These calculated values have been blurred a little, so none is exact.

For a system consisting of Se for Si in the film (site 19, with 7 Ti, 1 Ge and 1 Si as neighbours) at a contact of amorphous Ti0.50(Si,Ge)0.50 on Si0.5Ge0.5, wide sample 2, the approximate HSE06+SOC ΔSBH for electrons is about -0.03 eV.
The formation energy of a vacancy obtained with approximate r²SCAN for Ti migration by the vacancy mechanism in Ir (Fm-3m, fcc, on Ir's site, paired with a vacancy of Ir) is 1.35 eV.
Property: valence band discontinuity ΔEv (positive if higher in the film); system: Cu3TaS4(110) on CaNb2O6(010); approximate r2SCAN+rVV10 with HSE06 band edges value: 3.4 eV.
Here the Eb (positive = bound) for neutral pair from neutral constituents for a Cl_S-Cl_S pair in 2H-WS2 (P6_3/mmc, no. 194) is given by approximate HSE as about 0.29 eV.
The table lists the approximate PBE0 Eb (positive = bound) for (O_N–P_Si)[2+] formed from O_N[+] + P_Si[+] for a P_Si-O_N pair in beta-Si3N4 as -0.94 eV.
Density functional theory with approximate HSE06 (Ansatz, on a learned potential's structure, coarse mesh) puts the per-defect segregation energy for a Σ = 5 (310) boundary in rhodium containing boron in interstitial void 1 at about -1.27 eV.
The predicted Eb (positive = bound) for neutral pair from neutral constituents for a vacancy of Ga next to a vacancy of O in InGaZnO4 (P2/m, an ordered alloy) (remark: the host may rearrange around v_Ga(0); v_Ga can rearrange into a lower defect), using approximate HSE, is about 4.27 eV.
Turning to Be in place of Ga or In at the interface of In0.5Ga0.5As on InP(001) (1.43×10¹⁴ per cm²), the approximate r²SCAN energy for Ga-site substitution in the In0.5Ga0.5As interior with respect to the main interfacial site amounts to about -0.05 eV.
Checked the approximate r²SCAN ΔE relative to the closest pair (lowest found, q = 0, d = 4.54 Å) for Sr on Hf's site next to W on Hf's site in monoclinic HfO2 (P21/c) and got 0.7 eV.
Based on approximate LDA (Quantum ESPRESSO, on a learned potential's structure, mesh ang: 32), the per-defect segregation energy for a (10-12) grain boundary in Ru with S substituted at the small-volume site is estimated at about -2.00 eV.
The predicted valence band discontinuity ΔEv (positive if higher in the film) for Ca2Ge(100) on Na2PtO2(001), using approximate r2SCAN+rVV10 with HSE06 band edges, is 2.74 eV.
